Machine-learning estimates, not calculations

Formula	Space group	System	Functional	Result
bixbyite In2O3	-	defect pair of Ta incorporated on the In sublattice and Ge incorporated on the In sublattice (TaIn–GeIn)	ML-predicted HSE06 hybrid DFT	E_b ((Ge(In)-Ta(In))^{3+} from Ge(In)^{+} + Ta(In)^{2+}, positive = bound) -0.49 eV
CuAu-type InGaAs2	-	defect pair of interstitial C and Hf incorporated on the In sublattice (C(i)–Hf(In)), ordered arrangement of the alloy atoms	ML-estimated HSE06 hybrid DFT	E_b ((Hf(In)-C(i))^{+} from Hf(In)^{+} + C(i)^{0}, positive = bound) 0.43 eV
beta-Si3N4	P63/m	defect pair of interstitial Be and Hf incorporated on the Si sublattice (Be(i)–Hf(Si))	ML-HSE06 hybrid DFT	E_b ((Hf(Si)-Be(i))^{2+} from Hf(Si)^{0} + Be(i)^{2+}, positive = bound) 0.46 eV
baddeleyite-type HfO2	-	defect pair of interstitial Mn and In incorporated on the Hf sublattice (Mn(i)–In(Hf))	ML-HSE06 hybrid DFT	E_b (neutral defects, positive = bound) 3.38 eV
cuprite Cu2O	-	defect pair of Sn incorporated on the Cu sublattice and Na incorporated on the Cu sublattice (SnCu–NaCu)	surrogate HSE06 hybrid DFT	E_b (p-type limit, E_F = E_v, positive = bound) 0.18 eV
rhombohedral perovskite LaAlO3	-	defect pair of O on the Al site and Ag incorporated on the Al sublattice (OAl–AgAl)	ML-predicted HSE06 hybrid DFT	E_b ((Ag(Al)-O(Al))^{2-} from Ag(Al)^{2-} + O(Al)^{0}, positive = bound) 0.42 eV
cubic BN	-	defect pair of interstitial Co and Si incorporated on the B sublattice (Co(i)–Si(B))	ML-predicted HSE06 hybrid DFT	E_b (p-type limit, E_F = E_v, positive = bound) -1.63 eV
β-Ga2O3	C2/m	Al on Ga's site next to interstitial Co	ML-HSE06 hybrid DFT	E_b (E_F = E_v + E_g/2, positive = bound) -0.04 eV